Q: What does ML-r2SCAN+U give for F₉Fe₂Rb₃ in P6₃/mmc (T/K = 300)?
A: The κ-weighted median phonon speed is 1.81 km s⁻¹.

Q: What does ML-r2SCAN meta-GGA give for HfLaO₇SmSn in P1̄ (T/K = 300)?
A: The κ-weighted median phonon speed is 2.90 km s⁻¹.